Estimates for ideal, clean interfaces

ML-r2SCAN+rVV10 predicts that LaTaO4 (100) (P21/c) on NaMgF3 (001) (Pnma) has a W_sep of 0.9 J/m². ML-r2SCAN+rVV10 gives P21/c Pd7Se2(001) on Fm-3m NaBr(110) (remark: this method failed a lab check: work of separation) a W_sep of 0.5 J/m². ML-r2SCAN+rVV10 gives Ti (10-10) (P63/mmc) on CsN3 (110) (I4/mcm) (remark: this method failed a lab check: work of separation) a W_sep of 0.77 J/m². ML-r2SCAN+rVV10 gives BaSnO3 (100) (Pm-3m) on CuScO2 (11-22) (P63/mmc) a W_sep of 2.2 J/m². ML-r2SCAN+rVV10 gives R-3m Sb(0001) on P63/mmc K3P(10-10) (remark: this method failed a lab check: work of separation) a W_sep of 0.36 J/m². ML-r2SCAN+rVV10 predicts that Pb (100) (Fm-3m) on TaSi2 (10-10) (P6422) has a W_sep of 1.77 J/m². ML-r2SCAN+rVV10 gives TiSe2 (0001) (P-3m1) on PtSn2 (111) (Fm-3m) a W_sep of 0.56 J/m². ML-r2SCAN+rVV10 gives MoN (10-10) (P63mc) on Ir3Ge7 (100) (Im-3m) a W_sep of 2.22 J/m². ML-r2SCAN+rVV10 predicts that Pm-3m Ni3Si(111) on F-43m AlSb(111)A (remark: this method failed a lab check: work of separation) has a W_sep of 2.07 J/m². ML-r2SCAN+rVV10 gives the Y (0001)–B-terminated MgB2 (10−14) interface (remark: this method has passed no lab check, and failed one on pairs that react) a W_sep of 2.87 J/m². ML-r2SCAN+rVV10 predicts that LuIr2 (111) (Fd-3m) on MgBr2 (0001) (P-3m1) (remark: this method failed a lab check: work of separation) has a W_sep of 0.6 J/m². ML-r2SCAN+rVV10 predicts that Tb (0001) (P63/mmc) on YF3 (010) (Pnma) (remark: this method failed a lab check: work of separation) has a W_sep of 0.9 J/m². ML-r2SCAN+rVV10 predicts that Zn2SnO4 (010) (Imma) [spinel (110)] on BAs (110) (F-43m) has a W_sep of 2.69 J/m². ML-r2SCAN+rVV10 predicts that ZrTe (10-10) (P-6m2) on BaCO3 (101) (Pnma) (remark: this method failed a lab check: work of separation) has a W_sep of 0.28 J/m². ML-r2SCAN+rVV10 predicts that Ir3Si (101) (I4/mcm) on Sr3Ti2O7 (001) (I4/mmm) (remark: this method failed a lab check: work of separation) has a W_sep of 1.12 J/m². ML-r2SCAN+rVV10 gives Ni (100) (Fm-3m) on Ba4As2O (101) (I4/mmm) (remark: this method failed a lab check: work of separation) a W_sep of 1.74 J/m².